Surrogate-model predictions

Q: What does estimated r2SCAN+rVV10 give for ZrGe2(010) on TaO2(110)?
A: The work of separation (WoS) is 1.91 J/m^2.